Machine-learning estimates, not calculations

{"compound": "VIr3(100)/CuRhO2(01-12)", "method": "estimated r2SCAN+rVV10", "remark": "this method failed a lab check: work of separation", "work of separation W_sep [J/m^2]": 3.77}
{"compound": "P4132 Nb3Al2C(100) on P213 PdGa(100)", "method": "estimated r2SCAN+rVV10", "work of separation W_sep [J/m^2]": 3.32}
{"compound": "Sc2O2S(0001)/ZnV2O6(001)", "method": "estimated r2SCAN+rVV10", "work of separation W_sep [J/m^2]": 0.95}
{"compound": "Hf2S(0001)/SrNb2O6(101)", "method": "estimated r2SCAN+rVV10", "remark": "this method failed a lab check: work of separation", "work of separation W_sep [J/m^2]": 2.81}
{"compound": "ZrGe2(021)/Pt(111)", "method": "estimated r2SCAN+rVV10", "work of separation W_sep [J/m^2]": 3.55}
{"compound": "BaNbO3(100)/SrSnO3(010)", "method": "estimated r2SCAN+rVV10", "remark": "this method failed a lab check: work of separation", "work of separation W_sep [J/m^2]": 3.04}
{"compound": "Cu3Au(111) on Ta-ended Ta2B(001) (CuAl2 structure)", "method": "estimated r2SCAN+rVV10", "remark": "this method has passed no lab check, and failed one on pairs that react", "work of separation W_sep [J/m^2]": 3.99}
{"compound": "AlAs(110)/Cu3NbS4(110)", "method": "estimated r2SCAN+rVV10", "work of separation W_sep [J/m^2]": 0.94}
{"compound": "Cu3NbS4(110)/ScPdSb(110)", "method": "estimated r2SCAN+rVV10", "work of separation W_sep [J/m^2]": 1.38}
{"compound": "R-3m SmSI(0001) on Fd-3m Ge(100)", "method": "estimated r2SCAN+rVV10", "work of separation W_sep [J/m^2]": 0.22}
{"compound": "P63/mmc Mg(10-11) on Pm-3m VTc(100)", "method": "estimated r2SCAN+rVV10", "work of separation W_sep [J/m^2]": 3.49}
{"compound": "ferroelectric orthorhombic HfO2(100)/Ag2BaSnS4(001)", "method": "estimated r2SCAN+rVV10", "work of separation W_sep [J/m^2]": 0.64}
{"compound": "P4/nmm LaCuOSe(101) on P63/mmc CaIn2P2(10-12)", "method": "estimated r2SCAN+rVV10", "work of separation W_sep [J/m^2]": 1.45}
{"compound": "Fd-3m Ti2C(110) on F-43m BAs(110)", "method": "estimated r2SCAN+rVV10", "remark": "this method failed a lab check: work of separation", "work of separation W_sep [J/m^2]": 3.16}
{"compound": "F-43m TaRuSb(110) on Pm-3m Ca3BiN(110)", "method": "estimated r2SCAN+rVV10", "work of separation W_sep [J/m^2]": 1.15}
{"compound": "F-43m TbNiSb(110) on R-3c LaAlO3(11-20)", "method": "estimated r2SCAN+rVV10", "work of separation W_sep [J/m^2]": 1.46}
{"compound": "Rh(111) on top of aluminium diboride-type YB2(10−11)", "method": "estimated r2SCAN+rVV10", "remark": "this method has passed no lab check, and failed one on pairs that react", "work of separation W_sep [J/m^2]": 4.25}
{"compound": "InP(100)/GaSb(100)", "method": "estimated r2SCAN+rVV10", "work of separation W_sep [J/m^2]": 2.76}
{"compound": "Cs2ZrCl6(100)/P2O5(100)", "method": "estimated r2SCAN+rVV10", "work of separation W_sep [J/m^2]": 0.17}
{"compound": "Fm-3m Ag(111) on I41/amd TbVO4(110)", "method": "estimated r2SCAN+rVV10", "remark": "this method failed a lab check: work of separation", "work of separation W_sep [J/m^2]": 0.69}
{"compound": "NbSi2(10-11)/InTaO4(010)", "method": "estimated r2SCAN+rVV10", "remark": "this method failed a lab check: work of separation", "work of separation W_sep [J/m^2]": 1.83}
{"compound": "Im-3m Nb(110) on Pna21 ZnCl2(110)", "method": "estimated r2SCAN+rVV10", "remark": "this method failed a lab check: work of separation", "work of separation W_sep [J/m^2]": 1.38}
{"compound": "BaSe3(001)/CaZnF4(001)", "method": "estimated r2SCAN+rVV10", "work of separation W_sep [J/m^2]": 0.65}
{"compound": "Cu(110)/SrNb2O6(010)", "method": "estimated r2SCAN+rVV10", "remark": "this method failed a lab check: work of separation", "work of separation W_sep [J/m^2]": 1.08}